Ca3MgNb3PdS12 (R3m) by ML-r²SCAN → E_form -1.4 eV atom⁻¹
CaZn2Sn2 (C2/m) by ML-r²SCAN → Drude plasma energy ħΩ_p 2.5 eV
(111)-oriented Gd₆ZnO₈ surface (Fm3̄m, #225) by ML-r²SCAN → r²SCAN adsorption energy of NH₃ -1.1 eV
amorphous Ge–Sb–Te–Se (14 at.% Ge, 19 at.% Sb, 19 at.% Te and 48 at.% Se) by ML-r²SCAN+rVV10 (remark: a learned potential made the glass) → Young's modulus E 17 GPa